Predictions of a model fitted to DFT (not calculations):

According to ML-r2SCAN, BiGeTe<sub>3</sub> (P-31m) has a Poisson's ratio ν of 0.261.
According to ML-r²SCAN+rVV10, Cs5LiAs2 (P63/mmc) has a Poisson's ratio ν of 0.296.
At the ML-r2SCAN level, VMn<sub>2</sub>Co<sub>3</sub> (Pm) shows a Poisson's ratio ν of 0.250.
At the ML-r2SCAN level, Ca<sub>2</sub>Pt<sub>3</sub>CuAl<sub>4</sub> (P-4m2) shows a Poisson's ratio ν of 0.401.
At the ML-r2SCAN level, WVPd<sub>4</sub> (Amm2) shows a Poisson's ratio ν of 0.321.
At the ML-r2SCAN level, AuHf<sub>4</sub>Se<sub>8</sub> (F-43m) shows a Poisson's ratio ν of 0.334.
At the ML-r2SCAN level, BaCa9Sn2Au6 (Pmc21) shows a Poisson's ratio ν of 0.311.
According to ML-r²SCAN+rVV10, Ba<sub>2</sub>AsPo<sub>4</sub> (P2<sub>1</sub>/m) has a Poisson's ratio ν of 0.321.
At the ML-r2SCAN level, Mo<sub>5</sub>VRh<sub>2</sub> (P-4m2) shows a Poisson's ratio ν of 0.307.
According to ML-r2SCAN, RhSc<sub>4</sub> (Im-3m) has a Poisson's ratio ν of 0.344.
At the ML-r2SCAN level, Ac(BH<sub>4</sub>)<sub>3</sub> (Fm-3c) shows a Poisson's ratio ν of 0.287.
At the ML-r²SCAN+rVV10 level, C<sub>32</sub>H<sub>24</sub>N<sub>2</sub>O<sub>2</sub> (P-1) shows a Poisson's ratio ν of 0.318.